junction between In0.0625Ga0.9375As0.0625Sb0.9375 and InP0.8125As0.1875, coherently strained to (001)-oriented AlP by ML-HSE06+SOC (remark: this method failed a lab check) -> conduction band lineup (InAs0.1875P0.8125 measured from In0.0625Ga0.9375As0.0625Sb0.9375) -0.16 eV
junction between Al0.3125Ga0.6875As0.6875P0.3125 and In0.4375Al0.5625As0.375P0.625, coherently strained to (001)-oriented InP by ML-HSE06+SOC (remark: this method failed a lab check) -> conduction band lineup (In0.4375Al0.5625As0.375P0.625 measured from Al0.3125Ga0.6875As0.6875P0.3125) 0.09 eV
junction between GaP0.25As0.75 and Ga0.25Al0.75As, coherently strained to (001)-oriented GaAs by ML-HSE06+SOC (remark: this method failed a lab check) -> conduction band lineup (Al0.75Ga0.25As measured from GaAs0.75P0.25) 0.08 eV
junction between AlP0.5As0.5 and Si, coherently strained to (001)-oriented GaP by ML-HSE06+SOC (remark: this method failed a lab check) -> conduction band lineup (Si measured from AlAs0.5P0.5) -0.01 eV
junction between Ge0.625Si0.375 and Si0.34375Ge0.5625Sn0.09375, coherently strained to (110)-oriented Ge0.9Sn0.1 by ML-HSE06+SOC (remark: this method failed a lab check) -> conduction band lineup (Si0.34375Ge0.5625Sn0.09375 measured from Si0.375Ge0.625) 0.10 eV
In0.125Ga0.875As0.75P0.25/InAs0.125P0.875 on GaAs(001) by ML-HSE06+SOC (remark: this method failed a lab check) -> conduction band lineup (InAs0.125P0.875 measured from In0.125Ga0.875As0.75P0.25) -0.20 eV
junction between In0.25Ga0.75As0.6875P0.3125 and Al0.75In0.25P, coherently strained to (001)-oriented AlAs0.375P0.625 by ML-HSE06+SOC (remark: this method failed a lab check) -> conduction band lineup (In0.25Al0.75P measured from In0.25Ga0.75As0.6875P0.3125) -0.12 eV
junction between ZnTe0.125Se0.875 and In0.125Ga0.875As0.75P0.25, coherently strained to (001)-oriented Si0.25Ge0.75 by ML-HSE06+SOC (remark: this method failed a lab check) -> conduction band lineup (In0.125Ga0.875As0.75P0.25 measured from ZnSe0.875Te0.125) -0.12 eV
junction between Mg0.75Cd0.25S and Ga0.6875Al0.3125As, coherently strained to (110)-oriented GaAs by ML-HSE06+SOC (remark: this method failed a lab check) -> conduction band lineup (Al0.3125Ga0.6875As measured from Cd0.25Mg0.75S) 0.15 eV
GaAs0.375Sb0.625/In0.5Al0.5As on InAs(001) by ML-HSE06+SOC (remark: this method failed a lab check) -> conduction band lineup (In0.5Al0.5As measured from GaAs0.375Sb0.625) 0.09 eV
junction between Ge0.53125Si0.46875 and Ge0.90625Si0.09375, coherently strained to (001)-oriented GaAs by ML-HSE06+SOC (remark: this method failed a lab check) -> conduction band lineup (Si0.09375Ge0.90625 measured from Si0.46875Ge0.53125) 0.27 eV
In0.5Al0.1875Ga0.3125As/In0.25Al0.75As0.75Sb0.25 on GaSb(001) by ML-HSE06+SOC (remark: this method failed a lab check) -> conduction band lineup (In0.25Al0.75As0.75Sb0.25 measured from In0.5Al0.1875Ga0.3125As) 0.71 eV
Al0.5625Ga0.4375As0.9375Sb0.0625/ZnSe0.6875Te0.3125 on GaAs(110) by ML-HSE06+SOC (remark: this method failed a lab check) -> conduction band lineup (ZnSe0.6875Te0.3125 measured from Al0.5625Ga0.4375As0.9375Sb0.0625) -0.16 eV
junction between AlSb0.6875As0.3125 and MgTe0.4375S0.5625, coherently strained to (001)-oriented GaSb by ML-HSE06+SOC (remark: this method failed a lab check) -> conduction band lineup (MgS0.5625Te0.4375 measured from AlAs0.3125Sb0.6875) 0.13 eV
junction between Al0.25In0.75As and AlSb, coherently strained to (110)-oriented In0.125Ga0.875Sb by ML-HSE06+SOC (remark: this method failed a lab check) -> conduction band lineup (AlSb measured from In0.75Al0.25As) 1.31 eV
junction between In0.1875Al0.6875Ga0.125N and Al0.9375In0.0625N, coherently strained to (0001)-oriented ZnO by ML-HSE06+SOC (remark: this method failed a lab check) -> conduction band lineup (In0.0625Al0.9375N measured from In0.1875Al0.6875Ga0.125N) 0.72 eV
junction between Ga0.75In0.25N and In0.125Al0.1875Ga0.6875N, coherently strained to (0001)-oriented AlN by ML-HSE06+SOC (remark: this method failed a lab check) -> conduction band lineup (In0.125Al0.1875Ga0.6875N measured from In0.25Ga0.75N) 0.54 eV
Hg0.625Mg0.375Se0.125Te0.875/Hg0.375Cd0.625S0.3125Te0.6875 on MgSe0.375Te0.625(001) by ML-HSE06+SOC (remark: this method failed a lab check) -> conduction band lineup (Hg0.375Cd0.625S0.3125Te0.6875 measured from Hg0.625Mg0.375Se0.125Te0.875) -0.20 eV
junction between InP and In0.3125Al0.25Ga0.4375As0.1875P0.8125, coherently strained to (110)-oriented GaAs by ML-HSE06+SOC (remark: this method failed a lab check) -> conduction band lineup (In0.3125Al0.25Ga0.4375As0.1875P0.8125 measured from InP) 0.45 eV
Al0.375Ga0.625As/Al0.75Ga0.25As0.9375Sb0.0625 on In0.1875Al0.8125As(001) by ML-HSE06+SOC (remark: this method failed a lab check) -> conduction band lineup (Al0.75Ga0.25As0.9375Sb0.0625 measured from Al0.375Ga0.625As) 0.05 eV
junction between Ga0.875In0.125As and AlP0.9375As0.0625, coherently strained to (110)-oriented In0.5625Al0.4375As by ML-HSE06+SOC (remark: this method failed a lab check) -> conduction band lineup (AlAs0.0625P0.9375 measured from In0.125Ga0.875As) 0.37 eV
Al0.125Ga0.875As0.8125P0.1875/GaAs0.6875P0.3125 on In0.125Al0.875As(001) by ML-HSE06+SOC (remark: this method failed a lab check) -> conduction band lineup (GaAs0.6875P0.3125 measured from Al0.125Ga0.875As0.8125P0.1875) 0.00 eV
Al0.875Ga0.125As0.6875P0.3125/Ge on GaAs(001) by ML-HSE06+SOC (remark: this method failed a lab check) -> conduction band lineup (Ge measured from Al0.875Ga0.125As0.6875P0.3125) 0.08 eV
junction between Al0.5In0.5As and Ga0.625Al0.375Sb, coherently strained to (001)-oriented InP by ML-HSE06+SOC (remark: this method failed a lab check) -> conduction band lineup (Al0.375Ga0.625Sb measured from In0.5Al0.5As) 0.42 eV